Machine-learning estimates, not calculations

Crystal  Method  Remark  Work per unit area to separate the interface into two free surfaces [J/m²]
cubic Ir(111) grown on rhombohedral PrAlO3(0001)  ML-r2SCAN+rVV10  this method failed a lab check: work of separation  1.25
orthorhombic Sc2Se3(001) grown on orthorhombic Sc2S3(001)  ML-r2SCAN+rVV10  -  1.41
orthorhombic PtGe(011) grown on fluorite-type PrH2(111)  ML-r2SCAN+rVV10  -  1.91
hexagonal MgB2(10-11) grown on cubic YIr2(110)  ML-r2SCAN+rVV10  -  3.59